a-Te$_{0.64}$S$_{0.2}$Ge$_{0.1}$As$_{0.06}$ by ML-r2SCAN with HSE06's shift (remark: a learned potential made the glass; this method failed a lab check) → predicted Tauc gap 0.69 eV
Ba$_4$Ca$_3$LaAsSe$_7$ in Cc, neutral vacant Se site (VSe), selenium chemical potential at its upper limit by ML-r2SCAN+rVV10 → formation energy 4.97 eV
PbHfSe$_3$ in Pnma by ML-r2SCAN+rVV10 → predicted band gap 1.18 eV
(10-11)-oriented AlGaO$_3$ surface in P-31m by an ML model of the study of adsorption in HSE06+D4 (starting from r2SCAN+rVV10's structures) → adsorption energy of O by HSE06+D4 2.73 eV
Si$_4$Ni$_3$PdS$_{12}$ in C2/c, Si and Pd on each other's sites, charge: 0 by ML-r2SCAN+rVV10 → energy to exchange two nearby atoms 2.54 eV
RbBeAs in P4/nmm by ML-HSE06+D3 → formation energy -0.46 eV per atom
hexagonal molybdenum diselenide (0001)/X$_1$-La$_2$SiO$_5$(100) junction by ML-r2SCAN+rVV10 with HSE06 band edges → valence offset (film less substrate) 1.03 eV
(131)-oriented Na$_3$GaAs$_2$ surface in C2/c, from the bulk band edges by ML-HSE → ionization potential 3.70 eV
Ba3Sr4V3Zn2F24 in P2/m by ML-r2SCAN+U → predicted band gap 2.16 eV
Dy$_2$Ni$_3$B$_6$ in Cmmm by ML-GGA-PBEsol → resistivity at 300 K 25.4 μΩ cm
monolayer ZrS2 on Ta2Se by ML-r2SCAN+rVV10 → unrelaxed work of separation 0.43 J/m²
In$_{0.25}$Ga$_{0.75}$Sb/Al$_{0.25}$Ga$_{0.75}$Sb heterostructure, strained to In$_{0.75}$Al$_{0.25}$As (001) by ML-HSE06 + SOC (remark: this method failed a lab check) → hole barrier from the first layer into the second 0.21 eV
(001)-oriented CuZr$_2$N$_3$ surface in Immm by ML-r²SCAN → surface energy 1.28 J/m²
Zn (zinc) in Im-3m, (111) surface by ML-r²SCAN → work function 4.19 eV
Cu$_5$Si$_4$ in P2$_1$/m by ML-r²SCAN → shear modulus 55 GPa
interface between HfSn and a-Al$_2$O$_3$, interfacial oxygen 2 nm⁻² by ML-r²SCAN (remark: a learned potential made the glass) → unrelaxed work of separation 2.04 J/m²